Estimates, from a fitted model

# ML-estimated band gap [electron volts]; ML-estimated θ_D [K]; ML-estimated high-frequency dielectric constant
BaCdTe2O6 = 3.63 240 3.84
Ta0.8Nb0.2O0.89N = 2.11 490 7.8
Os0.96Ir0.04SbS = 1.03 370 15.6
Rb0.08Ta7Te23.92I10 = 0.45 130 11.1
NbRu3O10 = 0.45 490 13.6
Li3AsSe3 (No. 198) = 2.13 220 5.3
AgBiGeS4 = 1.57 210 8.9
Ag4Bi4Te5S3 = 0.18 160 19.5
Cs4GeCl6 = 4.34 140 2.80
CsTa3(TeO6)2 = 3.88 300 4.24
YbTlSnS4 = 1.64 190 6.6
Li3Si5 = 0.78 620 15.0
BaRbSiO3F = 6.61 310 2.61
CoC5ClO5 = 4.07 250 2.57
YBi1.5La0.5BrO4 = 2.37 280 5.2
Ag2PbI4 = 2.15 99 6.2
BaN2Sn = 1.74 310 5.9
CuO3 = 1.74 330 6.4
Sn0.97In0.03O2 = 3.88 540 3.96
TlTa0.9Nb0.1Se3 = 0.54 150 11.6
NaCr(SO4)2 = 3.14 430 2.84
Sn0.19Ge0.81Te (No. 62) = 0.57 190 34.0
SrMgSnS4 = 2.64 270 4.69
CdNa2S4Si (No. 31) = 3.31 250 4.05